# Predictions of a model fitted to DFT for real and hypothetical materials

C6H6N9Na3O3 (P4mm) by ML-r2SCAN+rVV10 => effective mass of electrons 3.4 m_e